A fitted model's guesses (not calculations)

With ML-HSE06+SOC, we obtain for the AlGaAs (Al fraction 0.1875)/Al₀.₀₆₂₅Ga₀.₉₃₇₅As₀.₁₈₇₅P₀.₈₁₂₅ heterojunction grown on GaP(001) (remark: this method failed a lab check) a conduction band offset of Al₀.₀₆₂₅Ga₀.₉₃₇₅As₀.₁₈₇₅P₀.₈₁₂₅ with respect to Al₀.₁₈₇₅Ga₀.₈₁₂₅As of 0.05 eV.
With ML-HSE06, we obtain for Zn₂TeO in Cm a clamped-ion dielectric permittivity ε(∞) of 6.36.
Calculations on a-Se₀.₆₃As₀.₂₅Ge₀.₁₂ with ML-r2SCAN (remark: a learned potential made the glass) yield a total dielectric constant (electronic + ionic) of 9.4.
With ML-r2SCAN+rVV10, we obtain for a Pb(001)/MgO(110) stack (remark: this method failed a lab check) a work of separation of 0.79 J m-2.